Values estimated by a neural network for materials that may not exist (not simulated directly)

ML-r2SCAN run on amorphous silica/Ta3Y interface (remark: a learned potential made the glass) finished: unrelaxed work of separation = 2.7 J/m²
ML-r2SCAN run on Y3Sb on amorphous HfO2 with 2 O/nm² between them (remark: a learned potential made the glass) finished: unrelaxed work of separation = 3.7 J/m²
ML-r2SCAN run on amorphous hafnium oxide/Nb3Co interface (remark: a learned potential made the glass) finished: unrelaxed work of separation = 3.0 J/m²
ML-r2SCAN run on amorphous hafnium oxide/RuY interface (remark: a learned potential made the glass) finished: unrelaxed work of separation = 3.2 J/m²
ML-r2SCAN run on amorphous alumina/Pd3Au interface (remark: a learned potential made the glass) finished: unrelaxed work of separation = 0.9 J/m²
ML-r2SCAN run on amorphous hafnium oxide/Sn3Pt interface, interfacial oxygen 7 nm⁻² (remark: a learned potential made the glass) finished: unrelaxed work of separation = 2.7 J/m²
ML-r2SCAN run on amorphous hafnium oxide/iron interface, interfacial oxygen 4.5 nm⁻² (remark: a learned potential made the glass) finished: unrelaxed work of separation = 2.8 J/m²
ML-r2SCAN run on amorphous hafnium oxide/SnZr interface (remark: a learned potential made the glass) finished: unrelaxed work of separation = 1.6 J/m²
ML-r2SCAN run on amorphous silica/Hf3Ni interface (remark: a learned potential made the glass) finished: unrelaxed work of separation = 3.1 J/m²
ML-r2SCAN run on amorphous hafnium oxide/TcNi interface (remark: a learned potential made the glass) finished: unrelaxed work of separation = 2.2 J/m²
ML-r2SCAN run on amorphous zirconia/W3Cr interface (remark: a learned potential made the glass) finished: unrelaxed work of separation = 3.2 J/m²
ML-r2SCAN run on amorphous hafnium oxide/crystalline HfPtNi2 interface, interfacial oxygen 2 nm⁻² (remark: a learned potential made the glass) finished: unrelaxed work of separation = 3.7 J/m²
ML-r2SCAN run on largely disordered BeHf on amorphous HfO2 with 7 O/nm² between them (remark: a learned potential made the glass) finished: unrelaxed work of separation = 3.3 J/m²
ML-r2SCAN run on crystalline Ni3W on amorphous HfO2 with 4.5 O/nm² between them (remark: a learned potential made the glass) finished: unrelaxed work of separation = 2.9 J/m²
ML-r2SCAN run on ZnCa on amorphous HfO2 (remark: a learned potential made the glass) finished: unrelaxed work of separation = 2.6 J/m²
ML-r2SCAN run on amorphous hafnium silicate/crystalline tantalum carbide interface (remark: a learned potential made the glass) finished: unrelaxed work of separation = 1.3 J/m²
ML-r2SCAN run on largely disordered La on amorphous HfSiO4 with 7 O/nm² between them (remark: a learned potential made the glass) finished: unrelaxed work of separation = 2.9 J/m²
ML-r2SCAN run on amorphous zirconia/crystalline HfWC2 interface (remark: a learned potential made the glass) finished: unrelaxed work of separation = 2.2 J/m²
ML-r2SCAN run on amorphous alumina/Ni3Cd interface, interfacial oxygen 4.5 nm⁻² (remark: a learned potential made the glass) finished: unrelaxed work of separation = 2.1 J/m²
ML-r2SCAN run on crystalline PbCaC2 on amorphous ZrO2 (remark: a learned potential made the glass) finished: unrelaxed work of separation = 1.9 J/m²
ML-r2SCAN run on MoN on amorphous HfSiO4 with 4.5 O/nm² between them (remark: a learned potential made the glass) finished: unrelaxed work of separation = 2.3 J/m²
ML-r2SCAN run on amorphous hafnium oxide/Ru3Pt interface, interfacial oxygen 7 nm⁻² (remark: a learned potential made the glass) finished: unrelaxed work of separation = 2.0 J/m²
ML-r2SCAN run on amorphous silica/crystalline Ir3Cu interface (remark: a learned potential made the glass) finished: unrelaxed work of separation = 0.5 J/m²
ML-r2SCAN run on amorphous alumina/crystalline ZrAlC2 interface, interfacial oxygen 2 nm⁻² (remark: a learned potential made the glass) finished: unrelaxed work of separation = 2.9 J/m²